Estimates from a network trained on simulations for real and hypothetical materials (not calculations).

Q: What does ML-r2SCAN+rVV10 and r2SCAN give for In4RbTe4PSe [Cm]?
A: The absolute value of the hydrostatic piezoelectric charge coefficient is 3.90 pC/N.

Task: estimate the ML-r²SCAN result for CdBeGe2As4 [I-4].
Answer: absolute value of the hydrostatic piezoelectric charge coefficient 0.02 pC/N

Task: estimate the ML-r²SCAN result for ZrGa5Gd3O14 [P31c].
Answer: absolute value of the hydrostatic piezoelectric charge coefficient 0.14 pC/N

Task: estimate the ML-r2SCAN+rVV10 and r2SCAN result for GaAlBa2S5 [Cmc2_1].
Answer: absolute value of the hydrostatic piezoelectric charge coefficient 2.28 pC/N

Q: What does ML-r²SCAN give for NiCuSbS3 [P2_12_12_1]?
A: The absolute value of the hydrostatic piezoelectric charge coefficient is 0.16 pC/N.

Task: estimate the ML-r²SCAN result for Ba3Sr3La12Cr6O32 [R3m].
Answer: absolute value of the hydrostatic piezoelectric charge coefficient 0.76 pC/N

Task: estimate the ML-r2SCAN+rVV10 and r2SCAN result for HgCl2O6 [P2_1].
Answer: absolute value of the hydrostatic piezoelectric charge coefficient 3.51 pC/N

Q: What does ML-r2SCAN+rVV10 and r2SCAN give for Al3Y2LaP6 [Cc]?
A: The absolute value of the hydrostatic piezoelectric charge coefficient is 2.52 pC/N.

Q: What does ML-r2SCAN+rVV10 and r2SCAN give for Tl2Al3Si2Te6S [P2_1]?
A: The absolute value of the hydrostatic piezoelectric charge coefficient is 2.68 pC/N.

Task: estimate the ML-r2SCAN+U and HSE06 result for Li4Mn9Fe2GeO16 [P-4m2].
Answer: absolute value of the hydrostatic piezoelectric charge coefficient 0.00 pC/N

Q: What does ML-r²SCAN give for Zn2ScSbO6 [R3]?
A: The absolute value of the hydrostatic piezoelectric charge coefficient is 3.52 pC/N.

Task: estimate the ML-r2SCAN and HSE06 result for VMgSrS4 [P31m].
Answer: absolute value of the hydrostatic piezoelectric charge coefficient 2.85 pC/N

Q: What does ML-r2SCAN+rVV10 and r2SCAN give for ZnAg2SiTe4 [I-42m]?
A: The absolute value of the hydrostatic piezoelectric charge coefficient is 0.00 pC/N.

Task: estimate the ML-r²SCAN result for ordered Sn0.25Ge0.5Si0.25 [I-42d].
Answer: absolute value of the hydrostatic piezoelectric charge coefficient 0.01 pC/N

Task: estimate the ML-r2SCAN+rVV10 and r2SCAN result for PtSnS4 [P-42c].
Answer: absolute value of the hydrostatic piezoelectric charge coefficient 0.19 pC/N

Task: estimate the ML-r2SCAN+rVV10 and r2SCAN result for Hg2CdMgS4 [I-42m].
Answer: absolute value of the hydrostatic piezoelectric charge coefficient 0.00 pC/N

Task: estimate the ML-r2SCAN+rVV10 and r2SCAN result for Te2Si3O [P1].
Answer: absolute value of the hydrostatic piezoelectric charge coefficient 13.52 pC/N

Q: What does ML-r2SCAN and HSE06 give for MoCrSbO6 [P4_2nm]?
A: The absolute value of the hydrostatic piezoelectric charge coefficient is 0.19 pC/N.

Q: What does ML-r²SCAN give for Rb2MgP4O12 [I-4]?
A: The absolute value of the hydrostatic piezoelectric charge coefficient is 0.12 pC/N.

Q: What does ML-r²SCAN give for Cu4Mg3Ca25O30 [P1]?
A: The absolute value of the hydrostatic piezoelectric charge coefficient is 1.08 pC/N.

Task: estimate the ML-r2SCAN+U result for LaBSeO6 [P312].
Answer: absolute value of the hydrostatic piezoelectric charge coefficient 0.00 pC/N

Q: What does ML-r2SCAN+rVV10 and r2SCAN give for AlMg2AgTe4 [I-42m]?
A: The absolute value of the hydrostatic piezoelectric charge coefficient is 0.00 pC/N.

Q: What does ML-r2SCAN+rVV10 and r2SCAN give for SnMg2CdSe4 [I-42m]?
A: The absolute value of the hydrostatic piezoelectric charge coefficient is 0.00 pC/N.

Task: estimate the ML-r²SCAN result for In2K2CsSb3 [P23].
Answer: absolute value of the hydrostatic piezoelectric charge coefficient 0.05 pC/N